{"compound": "ZnCN2", "space_group": "R-3m", "system": "vacancy-mediated Zn self-diffusion, ion charge: 2, path: the easiest", "method": "ML-HSE06 on a learned potential's paths", "migration barrier [eV]": 0.83}